Approximate values from a learned model for materials that may not exist (not calculations).

ML-r2SCAN predicts that the magnesium–barium anti-site defect pair in BaMg2Co [Cmcm] (charge: 0) has an energy to exchange two nearby atoms of 1.28 eV.
ML-RPBE predicts that the (10-10) surface of AsP [P6_3/mmc] has an adsorption energy of H by RPBE of 0.32 eV.